Values estimated by a neural network (not simulated directly)

Formula & Method & Remark & Electron Schottky barrier [eV] \\
\hline
TiIr on AlSb(110) & ML-r2SCAN with HSE06 band edges & this method failed a lab check & 0.9 \\
Er$_3$Si$_5$ contact to N-terminated diamond(111) & ML-r2SCAN with HSE06 band edges & this method failed a lab check; 4f levels left out & 2.0 \\